Estimates, from a fitted model

Thanks — so CaAlP (P-6m2, No. 187) has an ML-estimated lattice constant a of 3.880 Å, right?

Thanks — so Ba4ErB3O10 has an ML-estimated thermal conductivity of 0.0119 W/(cm K), right?